Ca3Zn (space group I4/mmm) by ML-r²SCAN -> imaginary part of the interband dielectric function at 3 eV 2.85